Output of a DFT surrogate for known or invented materials.

Calculations on AsO5V (space group Cc, #9) with ML-r²SCAN shifted to the HSE06 gap yield an estimated absorption onset energy minus bandgap of 0.141 eV.
With ML-r²SCAN+U shifted to the HSE06 gap, we obtain for CdNbO4Y (space group I4mm, #107) an estimated absorption onset energy minus bandgap of 0.610 eV.
With ML-r²SCAN+rVV10 shifted to the HSE06 gap, we obtain for AgNaPS3 (space group C2/m, #12) an estimated absorption onset energy minus bandgap of 0.397 eV.
With ML-r²SCAN+rVV10 shifted to the HSE06 gap, we obtain for Cl2Fr3H (space group P-3m1, #164) an estimated absorption onset energy minus bandgap of 0.334 eV.
Calculations on RbYMo2O8 (space group P-3m1) with ML-r²SCAN shifted to the HSE06 gap yield an estimated absorption onset energy minus bandgap of 0.121 eV.
Calculations on BiCSe (space group Pnma, #62) with ML-r²SCAN shifted to the HSE06 gap yield an estimated absorption onset energy minus bandgap of 0.380 eV.
Calculations on Dy3GaNiS7 (space group P63, #173) with ML-r²SCAN shifted to the HSE06 gap (remark: 4f levels left out) yield an estimated absorption onset energy minus bandgap of 0.115 eV.
With ML-r²SCAN+rVV10 shifted to the HSE06 gap, we obtain for AgF2InPb (space group P21/m, #11) an estimated absorption onset energy minus bandgap of 0.645 eV.
With ML-r²SCAN+rVV10 shifted to the HSE06 gap, we obtain for AlCl2H8N4O12 (space group Pnnm, #58) an estimated absorption onset energy minus bandgap of 0.060 eV.
With ML-r²SCAN+rVV10 shifted to the HSE06 gap, we obtain for C5H5N6NaO (space group P21/c, #14) an estimated absorption onset energy minus bandgap of 0.066 eV.
With ML-r²SCAN shifted to the HSE06 gap, we obtain for Ge7Mn4 (space group P-4c2, #116) an estimated absorption onset energy minus bandgap of 0.196 eV.
Calculations on CsS2SiTeTl (space group C2/m, #12) with ML-r²SCAN+rVV10 shifted to the HSE06 gap yield an estimated absorption onset energy minus bandgap of 0.290 eV.
Calculations on Na2MnO2 (space group P-3m1) with ML-r²SCAN+U shifted to the HSE06 gap yield an estimated absorption onset energy minus bandgap of 0.401 eV.
Calculations on ClMoO4Tl (space group C2/m, #12) with ML-r²SCAN shifted to the HSE06 gap yield an estimated absorption onset energy minus bandgap of 0.232 eV.
Calculations on Sr2MnN3 (space group Cmce) with ML-r²SCAN shifted to the HSE06 gap yield an estimated absorption onset energy minus bandgap of 0.107 eV.
With ML-r²SCAN+rVV10 shifted to the HSE06 gap, we obtain for Ca3I12In2Na2Sr (space group C2/m, #12) an estimated absorption onset energy minus bandgap of 0.185 eV.
Calculations on MnNa2Si2Te6 (space group C2/m, #12) with ML-r²SCAN shifted to the HSE06 gap yield an estimated absorption onset energy minus bandgap of 0.202 eV.
Calculations on B2H2BrN3Co (space group P21/c) with ML-r²SCAN+rVV10 shifted to the HSE06 gap yield an estimated absorption onset energy minus bandgap of 0.117 eV.
With ML-r²SCAN shifted to the HSE06 gap, we obtain for BiF8Tl2Y (space group P-4m2, #115) an estimated absorption onset energy minus bandgap of 0.194 eV.
With ML-r²SCAN+rVV10 shifted to the HSE06 gap, we obtain for NbS8TaTl6 (space group Pm, #6) an estimated absorption onset energy minus bandgap of 0.245 eV.
With ML-r²SCAN+rVV10 shifted to the HSE06 gap, we obtain for As2Se6Zn2 (space group R-3, #148) an estimated absorption onset energy minus bandgap of 0.408 eV.
With ML-r²SCAN+rVV10 shifted to the HSE06 gap, we obtain for C15H16O4 (space group P21, #4) an estimated absorption onset energy minus bandgap of 0.040 eV.
With ML-r²SCAN+rVV10 shifted to the HSE06 gap, we obtain for KAgS (space group P4/nmm) an estimated absorption onset energy minus bandgap of 0.037 eV.
With ML-r²SCAN+rVV10 shifted to the HSE06 gap, we obtain for Ga4Te11Zn9 (space group Pmm2, #25) an estimated absorption onset energy minus bandgap of 0.312 eV.